{"formula": "junction between In0.25Ga0.75As0.3125Sb0.6875 and In0.5Ga0.5As0.9375P0.0625 on a (001) Al0.875Ga0.125Sb substrate", "xc": "ML-HSE06 + spin-orbit coupling", "remark": "this method failed a lab check", "VBM of In0.25Ga0.75As0.3125Sb0.6875 relative to In0.5Ga0.5As0.9375P0.0625 [eV]": 0.28}
{"formula": "junction between In0.1875Al0.375Ga0.4375N and Ga0.5Al0.5N on a (10−10) GaN substrate", "xc": "ML-HSE06 + spin-orbit coupling", "remark": "this method failed a lab check", "VBM of In0.1875Al0.375Ga0.4375N relative to Al0.5Ga0.5N [eV]": 0.20}
{"formula": "In0.125Al0.375Ga0.5As0.125Sb0.875/In0.25Al0.75Sb on In0.0625Ga0.9375Sb(001)", "xc": "ML-HSE06 + spin-orbit coupling", "remark": "this method failed a lab check", "VBM of In0.125Al0.375Ga0.5As0.125Sb0.875 relative to In0.25Al0.75Sb [eV]": 0.06}
{"formula": "Al0.0625Ga0.9375As0.5Sb0.5/Cd0.625Mg0.375S0.6875Se0.25Te0.0625 on Zn0.25Cd0.75Se(001)", "xc": "ML-HSE06 + spin-orbit coupling", "remark": "this method failed a lab check", "VBM of Al0.0625Ga0.9375As0.5Sb0.5 relative to Cd0.625Mg0.375S0.6875Se0.25Te0.0625 [eV]": 1.61}
{"formula": "InAs0.0625P0.9375/In0.25Al0.75Sb on GaSb(001)", "xc": "ML-HSE06 + spin-orbit coupling", "remark": "this method failed a lab check", "VBM of InAs0.0625P0.9375 relative to In0.25Al0.75Sb [eV]": -0.61}
{"formula": "junction between Ge0.40625Si0.59375 and Ge0.84375Si0.15625 on a (110) Si substrate", "xc": "ML-HSE06 + spin-orbit coupling", "remark": "this method failed a lab check", "VBM of Si0.59375Ge0.40625 relative to Si0.15625Ge0.84375 [eV]": -0.47}
{"formula": "junction between InSb0.9375P0.0625 and Hg0.5Mg0.5S0.25Te0.75 on a (001) CdTe substrate", "xc": "ML-HSE06 + spin-orbit coupling", "remark": "this method failed a lab check", "VBM of InP0.0625Sb0.9375 relative to Hg0.5Mg0.5S0.25Te0.75 [eV]": 0.73}
{"formula": "junction between Al0.5In0.5P and In0.625Al0.125Ga0.25P on a (001) AlAs0.3125Sb0.6875 substrate", "xc": "ML-HSE06 + spin-orbit coupling", "remark": "this method failed a lab check", "VBM of In0.5Al0.5P relative to In0.625Al0.125Ga0.25P [eV]": -0.16}
{"formula": "junction between Si and GaP0.375As0.625 on a (110) Ge substrate", "xc": "ML-HSE06 + spin-orbit coupling", "remark": "this method failed a lab check", "VBM of Si relative to GaAs0.625P0.375 [eV]": 0.04}
{"formula": "junction between Ga0.125Al0.875Sb and InSb0.125As0.875 on a (110) CdSe0.75Te0.25 substrate", "xc": "ML-HSE06 + spin-orbit coupling", "remark": "this method failed a lab check", "VBM of Al0.875Ga0.125Sb relative to InAs0.875Sb0.125 [eV]": 0.11}
{"formula": "In0.25Al0.75As/In0.6875Ga0.3125P on GaAs(110)", "xc": "ML-HSE06 + spin-orbit coupling", "remark": "this method failed a lab check", "VBM of In0.25Al0.75As relative to In0.6875Ga0.3125P [eV]": 0.10}
{"formula": "junction between In0.375Al0.625As0.4375Sb0.5625 and In0.75Ga0.25As0.4375Sb0.5625 on a (110) Zn0.75Mg0.25Te substrate", "xc": "ML-HSE06 + spin-orbit coupling", "remark": "this method failed a lab check", "VBM of In0.375Al0.625As0.4375Sb0.5625 relative to In0.75Ga0.25As0.4375Sb0.5625 [eV]": -0.33}
{"formula": "junction between Ge0.28125Si0.71875 and Si on a (110) Ge substrate", "xc": "ML-HSE06 + spin-orbit coupling", "remark": "this method failed a lab check", "VBM of Si0.71875Ge0.28125 relative to Si [eV]": 0.14}
{"formula": "junction between GaP and In0.5Al0.5As0.9375Sb0.0625 on a (001) InAs substrate", "xc": "ML-HSE06 + spin-orbit coupling", "remark": "this method failed a lab check", "VBM of GaP relative to In0.5Al0.5As0.9375Sb0.0625 [eV]": 0.23}
{"formula": "In0.1875Al0.125Ga0.6875As/AlAs0.875Sb0.125 on In0.5Al0.5P(001)", "xc": "ML-HSE06 + spin-orbit coupling", "remark": "this method failed a lab check", "VBM of In0.1875Al0.125Ga0.6875As relative to AlAs0.875Sb0.125 [eV]": 0.29}
{"formula": "junction between Ga0.6875In0.3125As and Al0.25Ga0.75As0.25P0.75 on a (110) In0.375Al0.625As substrate", "xc": "ML-HSE06 + spin-orbit coupling", "remark": "this method failed a lab check", "VBM of In0.3125Ga0.6875As relative to Al0.25Ga0.75As0.25P0.75 [eV]": 0.25}
{"formula": "junction between Ga0.625In0.375As and AlSb0.625As0.375 on a (001) AlP0.875Sb0.125 substrate", "xc": "ML-HSE06 + spin-orbit coupling", "remark": "this method failed a lab check", "VBM of In0.375Ga0.625As relative to AlAs0.375Sb0.625 [eV]": -0.24}
{"formula": "junction between MgSe0.5625S0.4375 and Ga0.0625In0.9375P on a (001) InP substrate", "xc": "ML-HSE06 + spin-orbit coupling", "remark": "this method failed a lab check", "VBM of MgS0.4375Se0.5625 relative to In0.9375Ga0.0625P [eV]": -1.48}
{"formula": "junction between Ga0.9375Al0.0625P and Al0.75In0.25As on a (001) GaAs0.375P0.625 substrate", "xc": "ML-HSE06 + spin-orbit coupling", "remark": "this method failed a lab check", "VBM of Al0.0625Ga0.9375P relative to In0.25Al0.75As [eV]": -0.28}
{"formula": "junction between Ga0.875In0.125As and In0.25Al0.125Ga0.625P on a (001) GaAs substrate", "xc": "ML-HSE06 + spin-orbit coupling", "remark": "this method failed a lab check", "VBM of In0.125Ga0.875As relative to In0.25Al0.125Ga0.625P [eV]": 0.51}
{"formula": "Zn0.25Cd0.75S0.5Se0.5/In0.4375Al0.5Ga0.0625As0.75Sb0.25 on InP(001)", "xc": "ML-HSE06 + spin-orbit coupling", "remark": "this method failed a lab check", "VBM of Zn0.25Cd0.75S0.5Se0.5 relative to In0.4375Al0.5Ga0.0625As0.75Sb0.25 [eV]": -1.19}
{"formula": "junction between Ga0.4375Al0.5625N and In0.125Al0.4375Ga0.4375N on a (10−10) In0.125Ga0.875N substrate", "xc": "ML-HSE06 + spin-orbit coupling", "remark": "this method failed a lab check", "VBM of Al0.5625Ga0.4375N relative to In0.125Al0.4375Ga0.4375N [eV]": -0.10}
{"formula": "junction between Al0.6875Ga0.3125As0.375P0.625 and Al0.9375Ga0.0625As0.375P0.625 on a (001) GaAs substrate", "xc": "ML-HSE06 + spin-orbit coupling", "remark": "this method failed a lab check", "VBM of Al0.6875Ga0.3125As0.375P0.625 relative to Al0.9375Ga0.0625As0.375P0.625 [eV]": 0.15}
{"formula": "junction between Al0.6875In0.3125P and ZnSe0.75S0.25 on a (001) GaAs substrate", "xc": "ML-HSE06 + spin-orbit coupling", "remark": "this method failed a lab check", "VBM of In0.3125Al0.6875P relative to ZnS0.25Se0.75 [eV]": 0.24}
{"formula": "junction between Mg0.1875Zn0.8125Se and Zn0.5625Mg0.4375S0.625Te0.375 on a (001) ZnSe substrate", "xc": "ML-HSE06 + spin-orbit coupling", "remark": "this method failed a lab check", "VBM of Zn0.8125Mg0.1875Se relative to Zn0.5625Mg0.4375S0.625Te0.375 [eV]": -0.51}
{"formula": "junction between Al0.3125Ga0.6875As0.875Sb0.125 and Ga0.8125Al0.1875As on a (001) GaAs substrate", "xc": "ML-HSE06 + spin-orbit coupling", "remark": "this method failed a lab check", "VBM of Al0.3125Ga0.6875As0.875Sb0.125 relative to Al0.1875Ga0.8125As [eV]": 0.17}
{"formula": "junction between In0.125Ga0.875As0.25Sb0.75 and Al0.8125Ga0.1875As0.125P0.875 on a (001) GaAs substrate", "xc": "ML-HSE06 + spin-orbit coupling", "remark": "this method failed a lab check", "VBM of In0.125Ga0.875As0.25Sb0.75 relative to Al0.8125Ga0.1875As0.125P0.875 [eV]": 1.69}
{"formula": "junction between Ga0.9375Al0.0625N and In0.375Al0.5Ga0.125N on a (0001) ZnO substrate", "xc": "ML-HSE06 + spin-orbit coupling", "remark": "this method failed a lab check", "VBM of Al0.0625Ga0.9375N relative to In0.375Al0.5Ga0.125N [eV]": -0.10}
{"formula": "junction between GaP0.5625As0.4375 and In0.3125Al0.6875As0.0625P0.9375 on a (110) Si substrate", "xc": "ML-HSE06 + spin-orbit coupling", "remark": "this method failed a lab check", "VBM of GaAs0.4375P0.5625 relative to In0.3125Al0.6875As0.0625P0.9375 [eV]": 0.49}
{"formula": "junction between Ga0.5In0.5Sb and Ga0.875Al0.125Sb on a (001) GaSb substrate", "xc": "ML-HSE06 + spin-orbit coupling", "remark": "this method failed a lab check", "VBM of In0.5Ga0.5Sb relative to Al0.125Ga0.875Sb [eV]": 0.21}
{"formula": "junction between Al0.5Ga0.5As0.5625P0.4375 and GaP0.5625As0.4375 on a (001) Zn0.375Cd0.625Se substrate", "xc": "ML-HSE06 + spin-orbit coupling", "remark": "this method failed a lab check", "VBM of Al0.5Ga0.5As0.5625P0.4375 relative to GaAs0.4375P0.5625 [eV]": -0.25}
{"formula": "junction between Ge0.4375Si0.5625 and GaAs on a (001) GaAs substrate", "xc": "ML-HSE06 + spin-orbit coupling", "remark": "this method failed a lab check", "VBM of Si0.5625Ge0.4375 relative to GaAs [eV]": 0.17}